Q: What does ML-HSE give for RbH2AsO3Se (Cm)?
A: The predicted E_g is 4.12 eV.

Task: estimate the ML-GW (G₀W₀@r²SCAN) result for SrMg2As2 (P-3m1).
Answer: predicted E_g 2.48 eV

Q: What does ML-G0W0 with spin-orbit coupling give for BaCaO2 (P-1)?
A: The predicted E_g is 4.72 eV.

Q: What does ML-HSE give for OsLi2 (I4/mmm)?
A: The predicted E_g is 0.00 eV.